# Properties predicted by machine learning for materials that may not exist

formula; symmetry; system; functional; E_mig [eV]
benitoite-type ZrBaSi3O9; -; V(Ba) migration, ion charge: 2, path: the easiest; ML-HSE06 on a learned potential's paths; 1.65
Eu2TeS4; P21/m; V(Eu) migration, ion charge: 2, path: the easiest; ML-r2SCAN on a learned potential's paths; 1.36